Estimates, from a fitted model

# ML-estimated volume per atom [Å³]; ML-estimated Debye temperature [kelvins]; ML-estimated hardness [GPa]; ML-estimated heat of formation [eV atom⁻¹]
B10H21P4O2N | 10.53 305 1.88 -0.38
Cs2CaPbO4 | 19.57 237 2.68 -1.86
Cs4Ga3Br13 | 36.6 116 0.67 -1.57
Na2HfWO6 | 12.16 437 7.1 -2.72
K3HoMgIn10S19 | 24.6 230 2.31 -1.06
KNbTe3 | 32.1 145 1.30 -0.69
Rb2Na2Gd4Nb2O13 | 15.23 359 5.7 -3.10
Hg3Br0.5N1.5O8 | 14.84 173 1.14 -0.39
Al1.96Ga0.04O3 | 8.64 994 20.1 -3.46
ScBr0.4I2.6O9 | 15.24 256 3.18 -0.97
CsBa | 84.9 62.5 0.292 -0.04
P21/c TlC4O3N2H4Br | 13.32 202 1.31 -0.52
Sm5Pt2B6 | 16.09 354 10.4 -0.73
Na2ZnSO4Cl2 | 17.23 290 1.27 -1.85
La3Cu0.4Ni1.6B2N2.9 | 14.52 332 9.0 -1.13
P2_1/c NaCrClO3 | 16.96 271 1.64 -1.75
KGdSiTe4 | 34.2 147 1.62 -0.98
YS2Bi | 26.0 197 2.05 -1.52
K3EuGe3H2S10 | 24.4 207 1.76 -0.97
TaP0.249Cu0.581 | 14.85 315 10.7 -0.34
MgSb2Mn | 24.0 246 1.98 -0.34
Pbcm SmTa2IO9 | 14.03 347 6.4 -2.67
Ba2H | 38.1 139 0.90 -0.32
Sm3Co29Ge4B10 | 10.93 452 11.5 -0.34
Cs2Ge2Te2O7 | 20.5 230 3.32 -1.64
Cs7Zr3MnF21 | 19.05 217 1.64 -3.56
Ge0.89Sn0.11Sb2Te4 | 30.6 174 0.73 -0.17
Na4HgAs2 | 27.8 205 1.67 -0.46
Ca4P3 | 24.2 374 3.32 -1.30
Mg3Rh5 | 14.89 344 3.20 -0.31
Y2Rh14B | 15.09 366 4.68 -0.27
Sr2P2S5 | 24.2 261 1.80 -1.30